Estimated by a model fitted to DFT

A nearest-neighbor pair of a Cr interstitial and a Sc atom occupying a C site in 4H-SiC was studied in ML-estimated HSE06 (remark: shallow levels aren't counted), where its 0/-1 ionization level above the VBM equals 2.97 eV.

Within estimated HSE06, the first-neighbour pair formed by the Ba_In substitutional defect and N occupying one O site in bixbyite In2O3 [Ia-3] (remark: shallow levels aren't counted) is found to have a (+1/0) level measured from the valence band maximum of 2.23 eV.

Within estimated HSE06, Te occupying one O site adjacent to the La-on-Zr substitution in Hf0.5Zr0.5O2 in hafnia's polar orthorhombic form, with Hf and Zr in alternate (001) planes (remark: shallow levels aren't counted) is found to have a transition level for +1/-1 relative to the VBM of 2.23 eV.

A complex of Te replacing a N atom and a missing N atom in wurtzite GaN was studied in ML-HSE06 (remark: shallow levels aren't counted), where its ε(+1/0) referenced to the valence band edge equals 2.49 eV.

Within ML-HSE06, a C_Al substitution next to substitutional S on the O sublattice in α-Al2O3 (remark: shallow levels aren't counted) is found to have a ε(+3/+1) − E_V of 1.44 eV.

Within ML-predicted HSE06, a Li_i interstitial beside a N vacancy in wurtzite AlN [P63mc] (remark: shallow levels aren't counted) is found to have a ε(+2/+1) − E_V of 3.18 eV.

N substituting for O paired with Sr on the Y site in cubic Y2O3 was studied in ML-HSE06 (remark: shallow levels aren't counted), where its -1/-2 charge-state transition energy above the VBM equals 2.96 eV.

The nearest-neighbour configuration of a single Lu atom replacing Hf and a single Hf vacancy in baddeleyite-type HfO2 was studied in ML-HSE06 (remark: shallow levels aren't counted), where its transition level above valence band (-1/-3) equals 2.18 eV.

Within ML-HSE06, the Be_C-Be_C complex in diamond (C) (remark: shallow levels aren't counted) is found to have a position of the -2/-3 level above the VBM of 4.95 eV.

One H atom in an interstitial position next to the Cd-on-Si substitution in α-quartz SiO2 [P3221] was studied in estimated HSE06 (remark: shallow levels aren't counted), where its +1/0 level relative to the VBM equals 0.79 eV.

K occupying one Ge site immediately neighbouring the Cu_i defect in diamond-cubic Ge [Fd-3m] was studied in surrogate HSE06 (remark: shallow levels aren't counted), where its +1/0 ionization level above the VBM equals 0.11 eV.